Estimates, from a fitted model

For each compound: ML-estimated band gap [electron-volts]; ML-estimated indentation hardness [GPa]
La3In2BiS13Pb4 (space group Pbam) = 1.33 1.5
SnCu13Pb3S16 = 0.75 2.0
CsPr2AgSe4 = 1.71 1.9
Er3Sc4NbO13 = 4.28 10
MgIn4Sb4S = 0.57 2.4
Y(AlS2)3 = 3.17 3.6
LiSb(SeO4)2 = 4.09 3.2
AlAs3N3Cl9 = 3.73 0.9
RbCaVO4 = 3.71 3.4
Na4Ca0.1Cu3.9Cl10O = 2.29 1.1
PCCl = 4.20 1.6
Mn1.7Cd0.3BiO5 (space group Pbam) = 1.38 7.9
Sb4.6As0.4IO7 = 2.61 2.1
Sc0.75Lu0.25F3 = 9.07 3.1
Sr2Sn0.98Ge0.02Se2S2 = 2.20 2.1
Nb0.92V0.08S3 = 1.07 2.9